CaV6SiO12 [I41/acd] by ML-r2SCAN+U -> Debye velocity 4.82 km/s
orthorhombic NaLi3TiSSe3 [Pnma] by ML-r2SCAN+rVV10 -> cohesive energy 3.86 eV atom⁻¹
orthorhombic Ba2CdSbP [Cmc21] by ML-r2SCAN+rVV10 -> average volume per atom 33.5 Å^3/atom
tetragonal SrLaPb6 [P4/mmm] by ML-r²SCAN -> fraction of incident sunlight absorbed by an opaque specimen 22.8 %
Ni9Al2Si [P4/mmm] by ML-r²SCAN -> v_l 6.78 km/s
tetragonal RbNa(OH)2 [I4/mcm] by ML-r²SCAN -> cohesive energy 3.42 eV atom⁻¹
SrGa2Se4 [Cccm] by ML-r²SCAN -> predicted direct gap E_g^dir 2.49 eV
cobalt aluminide (110) on top of Sr-terminated strontium molybdate(IV) (001) by ML-r2SCAN+rVV10 (remark: this method failed a lab check) -> equilibrium contact angle 121 deg
hexagonal Mn2Ir3O8 [P63mc] by ML-r2SCAN+U and HSE06 -> strongest infrared line wavenumber 494 cm⁻¹
monoclinic CaFe(NO4)F2 [P21/c] by ML-r2SCAN+U -> predicted band gap volume deformation potential 0.36 eV
tetragonal SrScAgCu [I4mm] by ML-r²SCAN -> interband imaginary permittivity ε″ at 3 eV 6.17
SrC3 [Pm] by ML-r2SCAN+rVV10 -> total magnetic moment per atom 0.000 μ_B/atom